1. Al21Mg13.4Ca10.3O55.3 glass: ML-DFT-HSE06 (remark: a learned potential made the glass) predicted band gap including tail states 4.79 eV
2. SrCaSi(001)/SnS2(0001) interface: ML-r²SCAN+rVV10 with HSE06 band edges valence-band offset (film minus the substrate) 1.69 eV